Neural-network predictions (not simulated directly):

Formula & Space group & Theory & Result \\
\hline
Ca₂HBr₂F & P-4m2 & ML-r2SCAN+rVV10 shifted to the HSE06 gap & reciprocal dispersive power 35.4 \\
Nb3FeAl2 & P4/mmm & ML-DFT-r2SCAN & transport spin polarization 4 % \\